Estimated by a model fitted to DFT

At the estimated HSE06 level, a nearest-neighbor pair of substitutional P on the O sublattice and Hf in place of one Al atom in alpha-Al2O3 (remark: shallow levels aren't counted) shows a CBM-referenced depth of ε(+1/0) of 5.09 eV.